Estimates for ideal, clean interfaces

With ML-estimated r²SCAN+rVV10, we obtain for Fd-3m YPt2(100) on P-4m2 Si3Ge(110) [diamond structure (100)] (remark: this method failed a lab check: work of separation) a work of interfacial separation of 3.6 J/m^2. With ML-estimated r²SCAN+rVV10, we obtain for lithium iodide (110) grown on boron arsenide (110) a work of interfacial separation of 0.3 J/m^2. With ML-estimated r²SCAN+rVV10, we obtain for indium(001) grown on yttrium diboride (101̄0) a work of interfacial separation of 2.4 J/m^2. Calculations on Cc Cu2SiS3(010) on Fddd Sc2S3(001) with ML-estimated r²SCAN+rVV10 yield a work of interfacial separation of 1.2 J/m^2. Calculations on Pm-3m TaIr3(100) on Fd-3m HfMo2(111) with ML-estimated r²SCAN+rVV10 yield a work of interfacial separation of 6.2 J/m^2. Calculations on I41/amd CaCrO4(101) on P63mc CdBr2(0001) [4H polytype] with ML-estimated r²SCAN+rVV10 yield a work of interfacial separation of 0.3 J/m^2. With ML-estimated r²SCAN+rVV10, we obtain for TiIr₃(110) grown on titanium(0001) a work of interfacial separation of 6.3 J/m^2. With ML-estimated r²SCAN+rVV10, we obtain for cubic cesium lead bromide (100) grown on iron diphosphide (101) a work of interfacial separation of 0.8 J/m^2.